# Surrogate-model predictions

ML-r²SCAN run on a-CoCN (atomic ratio Co:C:N = 60:19:21, density 2.970 g/cm³) (remark: a learned potential made the glass) finished: static dielectric constant = 15.3
ML-r²SCAN run on a-SnGeSeS (atomic ratio Sn:Ge:Se:S = 20:36:40:4) (remark: a learned potential made the glass) finished: static dielectric constant = 29.4